Predictions of a model fitted to DFT for possibly hypothetical materials

Formula; Symmetry; Case; Method; Enthalpy of solution from the pure element [eV]
hcp W; -; dilute solid solution of chromium; ML-r²SCAN; 0.42
face-centered cubic Ni; -; dilute solid solution of barium; ML-r²SCAN; 5.00
Zr; P63/mmc; dilute Nb solute; ML-r²SCAN; 0.69
Hf; P6₃/mmc, hexagonal; dilute solid solution of aluminum; ML-r²SCAN; -0.63
bcc V; -; dilute solid solution of tungsten; ML-r²SCAN; -0.13
Ru; P6₃/mmc, hexagonal; dilute solid solution of iridium; ML-r²SCAN; -0.06
Sb; R3̄m, rhombohedral; dilute solid solution of iridium; ML-r2SCAN+rVV10; 0.82